Output of a DFT surrogate for known or invented materials (not calculations):

We ran ML-HSE06 on rhombohedral Ni3 Ru1 Sb3 [R3̄, no. 148] and found that its predicted band gap is 0.00 eV. We ran ML-HSE06 on monoclinic F8 Ga4 H3 O4 Rb1 [Cm, no. 8] and found that its predicted band gap is 5.38 eV. We ran ML-HSE06 on monoclinic Cl7 Na4 U1 [C2/m, no. 12] and found that its predicted band gap is 2.85 eV. We ran ML-HSE06 on orthorhombic Ge2 S1 Se1 Sn2 Te2 [Pmc2₁, no. 26] and found that its predicted band gap is 0.70 eV. When hexagonal As2 Sr1 Zn1 [P6̄m2, no. 187] is calculated with ML-HSE06, the predicted band gap is 0.00 eV. We ran ML-HSE06 on cubic Cu1 Pt3 [Pm3̄m, no. 221] and found that its predicted band gap is 0.00 eV. We ran ML-GW (G0W0@HSE06) on Ca3BiP [Pm-3m] and found that its predicted band gap is 1.11 eV. We ran ML-GW (G0W0@HSE06) on rhombohedral Ga2 N10 [R3̄m, no. 166] and found that its predicted band gap is 4.72 eV. We ran ML-HSE06 on tetragonal Cs2 F5 Mn1 Na1 O1 [I4mm, no. 107] and found that its predicted band gap is 3.83 eV. We ran ML-HSE06 on BaSm4Ge3O12Se [P-6] (remark: 4f levels left out) and found that its predicted band gap is 3.63 eV. When Fr2BiCuCl6 [R3c] is calculated with ML-HSE06, the predicted band gap is 2.54 eV. When Li5Br4Cl [P3m1] is calculated with ML-HSE06, the predicted band gap is 5.91 eV. We ran ML-HSE06 on tetragonal Ag1 Al1 Ba1 Ge2 [I4̄m2, no. 119] and found that its predicted band gap is 0.00 eV. We ran ML-HSE06 on hexagonal Ag1 Br7 K3 [P6̄2m, no. 189] and found that its predicted band gap is 0.05 eV. We ran ML-HSE06 on triclinic Bi1 Li5 O14 V4 [P1̄, no. 2] and found that its predicted band gap is 4.19 eV. When monoclinic F2 Na1 O2 U1 [P2₁/c, no. 14] is calculated with ML-HSE06, the predicted band gap is 3.85 eV. When Sr26HgTe27 [Cmce] is calculated with ML-HSE06, the predicted band gap is 1.83 eV. We ran ML-HSE06 on tetragonal Be8 Ca1 O5 S5 Sr1 [I4̄m2, no. 119] and found that its predicted band gap is 4.45 eV. When Sn3NiN3 [Cmcm] is calculated with ML-HSE06, the predicted band gap is 0.00 eV. We ran ML-G0W0 with spin-orbit coupling on triclinic Br5 Cs2 F1 Re1 [P1̄, no. 2] and found that its predicted band gap is 3.76 eV. When tetragonal As1 Mg2 P1 Sr1 [I4mm, no. 107] is calculated with ML-HSE06, the predicted band gap is 1.73 eV. We ran ML-HSE06 on Li3AlF6 [P-3c1] and found that its predicted band gap is 10.56 eV. We ran ML-HSE06+D3 on Zn4Te3Se [P-43m] and found that its predicted band gap is 2.08 eV. When trigonal Li6 S2 Se1 [P3̄m1, no. 164] is calculated with ML-QSGW, the predicted band gap is 5.46 eV.